Properties predicted by machine learning for known or invented materials (not simulated directly)

ML-r²SCAN gives Sr3Al5H9O15 (P21/c) an E<sub>form</sub> of -2.4 eV/atom.
ML-r2SCAN+rVV10 gives Ca<sub>4</sub>FePd<sub>3</sub>Sb<sub>4</sub> (P-43m) a shear modulus G of 33 GPa.
ML-HSE06 + SOC gives GaAs/In0.125Ga0.875P0.75Sb0.25 on GaAs(001) (remark: this method failed a lab check) a valence band offset of GaAs with respect to In<sub>0.125</sub>Ga<sub>0.875</sub>P<sub>0.75</sub>Sb<sub>0.25</sub> of -0.1 eV.
ML-r²SCAN predicts that Sc<sub>23</sub>Ta<sub>10.1</sub>Y<sub>2.9</sub>O<sub>64</sub> glass (remark: a learned potential made the glass) has a predicted electronic band gap taking tail states into account of 3.9 eV.